A fitted model's guesses for known or invented materials (not simulated directly):

According to ML-r²SCAN+rVV10, amorphous Si51Nb42Zn7 oxide (remark: a learned potential made the glass) has a formation energy of -2.83 eV/atom.

According to ML-HSE06 hybrid DFT, Br4FeK3 in Cmmm has an estimated band gap of 2.98 eV.

According to ML-r²SCAN+rVV10, hexagonal VB2 (10-11) grown on cubic La2O3 (110) (remark: this method failed a lab check) has a work of separation of 1.12 J/m².

According to ML-r²SCAN, quasi-harmonic to first order, O24Sm2Sr21 in P2/m has a mean linear thermal expansion at 300 K by r2SCAN of 11.9 10⁻⁶/K.